{"formula": "cubic ScTi", "sg": "Pm-3m", "xc": "ML-r²SCAN", "F_vib including zero-point energy at 1000 K [meV atom⁻¹]": -392}
{"formula": "Zn2Cu5Bi4Te2S10", "sg": "R-3m", "xc": "ML-r²SCAN+rVV10", "F_vib including zero-point energy at 1000 K [meV atom⁻¹]": -428}
{"formula": "sodalite-type Ca4Al6O12S", "sg": "I-43m", "xc": "ML-r²SCAN", "F_vib including zero-point energy at 1000 K [meV atom⁻¹]": -186}
{"formula": "Tm2CuB4O10", "sg": "P21/c", "xc": "ML-r²SCAN", "F_vib including zero-point energy at 1000 K [meV atom⁻¹]": -104}
{"formula": "LiIn(MnN2)2", "sg": "Pbcn", "xc": "ML-r²SCAN", "F_vib including zero-point energy at 1000 K [meV atom⁻¹]": -189}
{"formula": "CaIn2SiN4", "sg": "I-42m", "xc": "ML-r²SCAN", "F_vib including zero-point energy at 1000 K [meV atom⁻¹]": -198}
{"formula": "tetragonal LaInBN", "sg": "P4/nmm", "xc": "ML-r²SCAN", "F_vib including zero-point energy at 1000 K [meV atom⁻¹]": -303}
{"formula": "cubic BaReO3", "sg": "Pm-3m", "xc": "ML-r²SCAN", "F_vib including zero-point energy at 1000 K [meV atom⁻¹]": -261}
{"formula": "Ba2MgO4", "sg": "P21/c", "xc": "ML-r²SCAN+U", "F_vib including zero-point energy at 1000 K [meV atom⁻¹]": -314}
{"formula": "orthorhombic LaPd", "sg": "Cmcm", "xc": "ML-r²SCAN", "F_vib including zero-point energy at 1000 K [meV atom⁻¹]": -566}
{"formula": "triclinic Ca2CdFe3MoO10", "sg": "P-1", "xc": "ML-r²SCAN+U", "F_vib including zero-point energy at 1000 K [meV atom⁻¹]": -234}
{"formula": "triclinic Na2NiW2O8", "sg": "P-1", "xc": "ML-r²SCAN+U", "F_vib including zero-point energy at 1000 K [meV atom⁻¹]": -219}